Q: What does ML-r2SCAN+rVV10 give for LaSbF8 in P21/m?
A: The slope of E$_{g}$ versus pressure is -10 meV/GPa.

Q: What does ML-r2SCAN+rVV10 give for Sc$_{2}$Te$_{2}$Se in R$\bar{3}$m?
A: The slope of E$_{g}$ versus pressure is -121 meV/GPa.